Rough figures, taken from calculations and perturbed at random.

For the pair binding energy for neutral defects (energy cost of separating the pair) for the C self-interstitial paired with Cl at the C position in 4H-SiC (P6_3mc, no. 186) (remark: Cl_C–C_i(0) has rearranged away from the named sites), the approximate HSE06 value is 4.4 eV.
For the junction between AlAsSb (Sb fraction 0.875) and HgCdSe (Hg fraction 0.3125), strained to AlAs0.125Sb0.875 (110) (remark: this method failed a lab check: barrier for electrons), the conduction band discontinuity ΔEc (positive if higher in Hg0.3125Cd0.6875Se) expected from approximate HSE06 with spin–orbit coupling is about -1.7 eV.
According to approximate r2SCAN, the impurity-vacancy binding energy (positive for attraction) for v_Rh-mediated Zn_Rh diffusion in Rh (Fm-3m, no. 225, fcc) equals about 0.0 eV.
For Pb in Al at 800 K, we find the approximate r2SCAN Gibbs energy of GB segregation to be -0.95 eV.
In the approximate HSE06 description of a substitutional Be impurity (Al or Ga site) at the Al0.25Ga0.75N/GaN(0001) interface (2.85 x 10^14 cm^-2), the solute energy within Al0.25Ga0.75N referenced to that within GaN is about 0.05 eV.
The table lists the approximate r2SCAN interface segregation energy with respect to a bulk-like site in In0.5Al0.5P for As_P at the In0.5Al0.5P/In0.5Ga0.5P(001) interface (1.55 x 10^14 cm^-2) as 0.0 eV.
According to approximate r2SCAN, the upper-bound migration energy Em parallel to the (0 0 1) plane for S diffusing interstitially in BeO (P6_3mc, no. 186, wurtzite, q=+2) equals 1.22 eV.
Result for substitutional Se on Ge site 7 (3 Ti, 2 Ge and 1 Si neighbors) in plane 1 of the amorphous Ti0.50(Si,Ge)0.50/Si0.5Ge0.5 contact (wide sample 3), approximate HSE06 with spin–orbit coupling level, change in electron Schottky barrier height: -0.07 eV.
System: B for Si in plane 3 (site 1, with 4 Si as neighbours) at a contact of amorphous Ti0.50Si0.50 on Si, sample 10; functional: approximate HSE06 with spin–orbit coupling; change in electron Schottky barrier height: 0.7 eV.
Going by approximate HSE06, the (2+/1+) thermodynamic transition level below the conduction band edge for N at the O position paired with C at the O position in alpha-Al2O3 should be 5.28 eV.
If you need the change in electron Schottky barrier height for the S-on-Si defect in atomic layer 4 (site 6, next to 4 Si atoms) of the Si/amorphous Ti0.50Si0.50 junction, wide sample 8, approximate HSE06 (VASP, unrelaxed) gives about -0.59 eV.
The approximate r2SCAN+rVV10 result for the work of separation (WoS) of Ti(0001) (P6_3/mmc)/Ag3PSe4(010) (Pmn2_1) (remark: this method failed a lab check: work of separation) is about 3.97 J m⁻².
The (0/2-) thermodynamic transition level above the valence band edge obtained with approximate r2SCAN for Si at the Al position paired with Si at the Al position in wurtzite AlN (remark: at or just beyond a band edge in HSE06) is about 5.12 eV.
Method: approximate HSE06; property: pair binding energy for Fermi level at the conduction band minimum (energy cost of separating the pair); structure: N at the As position paired with B at the Ga position in cubic GaAs (remark: B_Ga–N_As(-2) has rearranged away from the named sites); value: 0.42 eV.
According to approximate r2SCAN, the upper bound on the 3D migration barrier for S diffusing interstitially in HfSiO4 (I4_1/amd, no. 141, zircon-type, q=-2) (remark: In r2SCAN a form with the displaced host atom further from the guest, or the host further rearranged, lies up to 0.7 eV below the lowest compact form) equals 0.47 eV.
